Surrogate-model predictions

{"compound": "rutile (titanium dioxide)", "system": "Cu-Cu pair (Cu_i–Cu_i)", "method": "ML-estimated DFT-HSE06", "binding energy (neutral defects, energy cost of separating the pair) [eV]": 0.38}
{"compound": "wurtzite gallium nitride", "space_group": "P63mc", "system": "F-W pair (F_i–W_Ga)", "method": "ML-estimated DFT-HSE06", "remark": "shallow levels aren't counted", "(+1/0) thermodynamic transition level above the valence band edge [eV]": 2.34}
{"compound": "monoclinic zirconium dioxide", "system": "Sn-Ga pair (Sn_Zr–Ga_O)", "method": "estimated DFT-HSE06", "binding energy (Fermi level at the host's own trapped hole's level, energy cost of separating the pair) [eV]": 0.34}
{"compound": "diamond-cubic carbon", "system": "Sb diffusing interstitially, -1 charge state", "method": "estimated DFT-r2SCAN", "migration barrier [eV]": 5.9}
{"compound": "diamond cubic silicon", "system": "Cu-Bi pair (Cu_Si–Bi_Si)", "method": "ML-DFT-HSE06", "binding energy (Bi_Si^+1 + Cu_Si^0 ⇌ (Bi_Si-Cu_Si)^+1, energy cost of separating the pair) [eV]": 0.49}
{"compound": "tetragonal tin monoxide", "system": "Br diffusing interstitially, -1 charge state", "method": "surrogate DFT-HSE06", "migration barrier [eV]": 0.51}
{"compound": "bixbyite yttria", "system": "Zn-N pair (Zn_Y–N_O)", "method": "estimated DFT-HSE06", "remark": "shallow levels aren't counted", "(-1/-2) thermodynamic transition level above the valence band edge [eV]": 3.04}
{"compound": "HfZrO4", "space_group": "Pc", "system": "Ag migration by the interstitial mechanism, ordered ferroelectric, charge 0", "method": "ML-estimated DFT-r2SCAN", "migration barrier [eV]": 1.11}
{"compound": "diamond-cubic Ge", "space_group": "Fd-3m", "system": "Bi on Ge's site next to O on Ge's site", "method": "surrogate DFT-HSE06", "binding energy (Bi_Ge^+1 + O_Ge^-2 ⇌ (Bi_Ge-O_Ge)^-1, energy cost of separating the pair) [eV]": 1.61}
{"compound": "alpha-quartz silica", "system": "Cr-Cd pair (Cr_i–Cd_Si)", "method": "ML-estimated DFT-HSE06", "binding energy (Cd_Si^0 + Cr_i^+2 ⇌ (Cd_Si-Cr_i)^+2, energy cost of separating the pair) [eV]": 2.27}
{"compound": "rutile GeO2", "space_group": "P42/mnm", "system": "interstitial C next to interstitial vanadium (V, which isn't a vacancy)", "method": "ML-predicted DFT-HSE06", "binding energy (C_i^0 + vanadium_i^0 ⇌ (C_i-vanadium_i)^0, energy cost of separating the pair) [eV]": 2.15}
{"compound": "monoclinic hafnia", "space_group": "P21/c", "system": "Mn-Sr pair (Mn_i–Sr_Hf)", "method": "ML-predicted DFT-HSE06", "binding energy (neutral defects, energy cost of separating the pair) [eV]": 5.15}
{"compound": "rhombohedral LaAlO3", "space_group": "R-3c", "system": "Cl on O's site next to Zn on La's site", "method": "surrogate DFT-HSE06", "remark": "shallow levels aren't counted", "(+2/+1) thermodynamic transition level above the valence band edge [eV]": 0.32}
{"compound": "antiferrodistortive STO", "system": "C-I pair (C_i–I_O)", "method": "surrogate DFT-HSE06", "remark": "shallow levels aren't counted", "(+7/+5) thermodynamic transition level below the conduction band edge [eV]": 2.91}
{"compound": "α-aluminum oxide", "system": "Cr-Si pair (Cr_i–Si_Al)", "method": "surrogate DFT-HSE06", "remark": "shallow levels aren't counted", "(0/-1) thermodynamic transition level below the conduction band edge [eV]": 1.8}
{"compound": "boron nitride (BN)", "space_group": "F-43m", "system": "Be-Y pair (Be_i–Y_B)", "method": "surrogate DFT-HSE06", "remark": "shallow levels aren't counted", "(+2/0) thermodynamic transition level above the valence band edge [eV]": 4.12}